Rough figures, taken from calculations and perturbed at random

Calculations on C on O's site next to interstitial H in polar orthorhombic HfO2 with approximate HSE06 yield a binding energy associated with C_O(-2) + H_i(+1) → C_O–H_i(-1) of 1.91 eV.

Calculations on the 1NN complex of a vacant Ga site with the H_i defect in wurtzite GaN with approximate HSE06 yield a binding energy (positive if they attract) (between neutral defects) of 5.07 eV.